# Approximate values from a learned model for materials that may not exist

Q: What does ML-r²SCAN give for Mg2RhPd2Zn5 (P4/mbm)?
A: The resistivity–mean free path product (ρλ) is 15.1 ×10⁻¹⁶ Ω m².